Estimates for ideal, clean interfaces

Calculations on Pnma Mg2SiO4 (100) grown on Pnma Ca2Si (100) with estimated r²SCAN+rVV10 yield an interfacial work of separation of 1.4 J/m^2.

With estimated r²SCAN+rVV10, we obtain for the Ti (0001)/Al2O3 (11−20) (corundum type) interface (remark: this method failed a lab check: a work of adhesion's change between two substrates) an interfacial work of separation of 2.7 J/m^2.

Calculations on P4/nmm ZrS(001) on P-43m Cu3NbS4(100) with estimated r²SCAN+rVV10 (remark: this method failed a lab check: work of separation) yield an interfacial work of separation of 0.7 J/m^2.

With estimated r²SCAN+rVV10, we obtain for Fm-3m TiC(100) on P63/mmc Ru2B3(10-10) an interfacial work of separation of 4.4 J/m^2.

Calculations on P2_1/m MoTe2 (001) grown on F-43m AgI (111)B with estimated r²SCAN+rVV10 (remark: this method failed a lab check: work of separation) yield an interfacial work of separation of 0.2 J/m^2.

Calculations on Im-3m Ta (100) grown on Fd-3m C (100) with estimated r²SCAN+rVV10 (remark: this method failed a lab check: work of separation) yield an interfacial work of separation of 6.1 J/m^2.

Calculations on RuAl(110) on ZnTiO3(0001) (ilmenite structure) with estimated r²SCAN+rVV10 (remark: this method failed a lab check: a work of adhesion's change between two substrates) yield an interfacial work of separation of 1.3 J/m^2.

Calculations on Cmcm ZrSi2 (021) grown on P6_3/mmc Er (10-10) with estimated r²SCAN+rVV10 yield an interfacial work of separation of 3.2 J/m^2.